Learned estimates of DFT results (not first-principles results)

Crystal  Symmetry  Method  Remark  Result
Na4Li8Y3Sb9O24  Pnnn  ML-r2SCAN  -  ion-clamped dielectric constant 3.9
amorphous SiO₂/HfO₂ with a mixed-oxide dipole layer (50% Ge, 50% Pr)  -  ML-r2SCAN  a learned potential made the glass; this method failed a lab check; the HfO2 is largely crystalline  ΔVT -0.34 V
K₃LiNp₄As₄O₄  P6₃/mmc  ML-r2SCAN  -  heat of formation -2.0 eV per atom
InGaAs (75% In)/AlP, pseudomorphic on GaAs(001)  -  ML-HSE06 with spin–orbit coupling  this method failed a lab check  ΔEv (In₀.₇₅Ga₀.₂₅As relative to AlP) 1.1 eV